Surrogate-model predictions

Be on Hf's site next to a vacancy of O in HfO2 (space group Pca21) was studied in ML-DFT-HSE06 (remark: shallow levels aren't counted), where its charge-state transition level (-/0) referenced to the VBM equals 4.65 eV.